Rough figures, taken from calculations and perturbed at random

formula & symmetry & system & functional & remark & result \\
\hline
rhombohedral LaAlO3 & - & In on interstitial sites with charge +3 & approximate r2SCAN & The lowest form distorts the whole of the smaller supercell, so paths through it had only the larger one's lighter search & migration barrier (in all three dimensions) 1.56 eV \\
ZnS & F-43m & As atom at an interstitial site, q = -1, zinc-blende & approximate HSE06 & - & migration enthalpy (in all three dimensions) 0.57 eV \\
CdTe & - & mobile interstitial H in the -1 charge state, zinc-blende & approximate r2SCAN & - & rate-limiting migration barrier (in all three dimensions) 1.4 eV \\
InGaZnO4 & P2/m & B migration by the interstitial mechanism, ordered crystalline, charge +3 & approximate HSE06 & - & kinetic barrier to long-range diffusion (along [0 1 0]) 0.77 eV \\
BAs & F-43m & W migration by the interstitial mechanism, zinc-blende, charge 0 & approximate HSE06 & In r2SCAN the search met a form with two or more host atoms on other elements' sites, 2.8 eV under the path's top & long-range migration barrier (in all three dimensions) 3.55 eV \\
TiO2 & I41/amd & Ag migration by the interstitial mechanism, anatase, charge +2, unpaired electrons: 1 & approximate r2SCAN & - & diffusion barrier (in all three dimensions) 0.48 eV \\
SiC & F-43m & +2 state of interstitially diffusing Be, 3C & approximate r2SCAN & - & activation energy for migration (in all three dimensions) 2.31 eV \\
rutile GeO2 & - & interstitial Na atoms carrying total charge +1 & approximate HSE06 & - & kinetic barrier to long-range diffusion (along [0 0 1]) 0.24 eV \\
rock-salt ZrN & - & vacancy-mediated F_N (V_N partner) & approximate r2SCAN & - & diffusion barrier (in all three dimensions) 2.6 eV \\
ZrSiO4 & I41/amd & P interstitial in charge state +5, zircon-type & approximate r2SCAN & r2SCAN's barrier changed by -0.30 eV from the smaller supercell to the larger, so it may not be converged in the cell's size; In r2SCAN a form with the displaced host atom further from the guest, or the host further rearranged, lies up to 0.6 eV below the lowest compact form & activation energy for migration (along [0 0 1]) 1.47 eV \\
fcc Al & - & Nb_Al–V_Al pair & approximate r2SCAN & - & migration barrier (in all three dimensions) 2.02 eV \\
Sc2O3 & Ia-3 & Co migration by the interstitial mechanism, bixbyite, charge +3 & approximate HSE06 & r2SCAN's barrier changed by -0.30 eV from the smaller supercell to the larger, so it may not be converged in the cell's size; At the highest saddle the closed shell isn't the lowest electronic state; If the spin changes on the way, to 2 unpaired electrons, the barrier in r2SCAN in the smaller cell could be as low as 2.16 eV; If the spin changes on the way, to 4 unpaired electrons, the barrier in r2SCAN could be as low as 2.07 eV; If the spin changes on the way, to 4 unpaired electrons, the barrier in HSE06 could be as low as 1.94 eV & migration enthalpy (in all three dimensions) 2.98 eV \\
Y2O3 & - & diffusing Cu interstitials carrying total charge +1, bixbyite & approximate HSE06 & The test that the top is a first-order saddle didn't settle & hopping barrier for long-range diffusion (in all three dimensions) 0.95 eV \\
Cu2O & - & +1 state of Fe in interstitial configuration, cuprite, unpaired electrons: 3 & approximate r2SCAN & The search reached its limit of time before it had tried every likely hop, so a lower path is likelier than usual; The lowest form's or the saddle's largest moves, in the smaller cell and then in HSE06, add up to over 0.8 Å, so HSE06's value is less sure & migration barrier (in all three dimensions) 1.29 eV \\
CaF2 & Fm-3m & diffusing Ge interstitials [0], fluorite-type & approximate HSE06 & - & migration barrier (in all three dimensions) 0.59 eV \\
GaP & - & interstitial S with charge 0, zinc-blende & approximate HSE06 & - & activation energy for migration (in all three dimensions) 0.89 eV \\
Ga2O3 & - & Ni_i in the +2 charge state, β-phase, unpaired electrons: 2 & approximate r2SCAN & - & kinetic barrier to long-range diffusion (along [0 1 0]) 0.23 eV \\
MgO & Fm-3m & -1 state of mobile interstitial F, rock-salt & approximate r2SCAN & - & diffusion barrier (in all three dimensions) 0.92 eV \\
AlAs & F-43m & Zn on interstitial sites in the +2 charge state, zinc-blende & approximate r2SCAN & - & energy barrier for diffusion (excluding formation) (in all three dimensions) 0.84 eV \\